Machine-learning estimates, not calculations

| formula | functional | remark | result |
|---|---|---|---|
| P63/mmc La(0001) on Pnma MoO3(100) | ML-r²SCAN+rVV10 | this method failed a lab check: work of separation | ideal work of separation (W$_{sep}$) 5.14 J m⁻² |
| hexagonal AlN(0001)B deposited on cubic SrSe(100) | ML-r²SCAN+rVV10 | - | ideal work of separation (W$_{sep}$) 1.13 J m⁻² |
| cubic TiW(111) [bcc (111)] deposited on WC-type ZrTe(11$\bar{2}$0) | ML-r²SCAN+rVV10 | - | ideal work of separation (W$_{sep}$) 2.75 J m⁻² |
| ε-Cu$_{15}$Si$_4$(110) deposited on rhombohedral LiPb(01$\bar{1}$2) | ML-r²SCAN+rVV10 | - | ideal work of separation (W$_{sep}$) 1.84 J m⁻² |
| fcc Cu(111) deposited on cubic CoAl(110) | ML-r²SCAN+rVV10 | - | ideal work of separation (W$_{sep}$) 3.58 J m⁻² |
| rhombohedral MoB$_2$(10$\bar{1}$4) deposited on fcc Al(111) | ML-r²SCAN+rVV10 | - | ideal work of separation (W$_{sep}$) 2.58 J m⁻² |
| tetragonal NbAs(001) deposited on cubic Pd$_3$Sn(100) | ML-r²SCAN+rVV10 | - | ideal work of separation (W$_{sep}$) 3.82 J m⁻² |
| monoclinic NbTe$_2$(20$\bar{1}$) deposited on trigonal PtSe$_2$(0001) | ML-r²SCAN+rVV10 | - | ideal work of separation (W$_{sep}$) 0.4 J m⁻² |
| fcc Rh(100) deposited on rhombohedral LaAlO$_3$(10$\bar{1}$1) | ML-r²SCAN+rVV10 | this method failed a lab check: work of separation | ideal work of separation (W$_{sep}$) 1.15 J m⁻² |
| tetragonal TiAl$_3$(101) deposited on hexagonal Mn$_5$Ge$_3$(10$\bar{1}$0) | ML-r²SCAN+rVV10 | - | ideal work of separation (W$_{sep}$) 2.86 J m⁻² |
| orthorhombic Pd$_2$B(010) deposited on monoclinic TaSb$_2$(001) | ML-r²SCAN+rVV10 | - | ideal work of separation (W$_{sep}$) 2.89 J m⁻² |
| P4/mbm V3B2(110) on R-3 BiI3(01-12) | ML-r²SCAN+rVV10 | this method failed a lab check: work of separation | ideal work of separation (W$_{sep}$) 2.62 J m⁻² |
| fcc Au(110) deposited on trigonal Ni$_2$In$_3$(01$\bar{1}$1) | ML-r²SCAN+rVV10 | - | ideal work of separation (W$_{sep}$) 2.25 J m⁻² |
| tetragonal Hf$_3$Ge$_2$(110) deposited on orthorhombic MoO$_3$(100) | ML-r²SCAN+rVV10 | this method failed a lab check: work of separation | ideal work of separation (W$_{sep}$) 3.02 J m⁻² |
| Co(0001)/C-terminated WC(0001) (tungsten carbide structure) interface | ML-r²SCAN+rVV10 | this method has passed no lab check, and failed one on pairs that react | separation work 6.31 J m⁻² |
| tetragonal MnPd(110) deposited on cubic CdS(111)A | ML-r²SCAN+rVV10 | this method failed a lab check: work of separation | ideal work of separation (W$_{sep}$) 1.36 J m⁻² |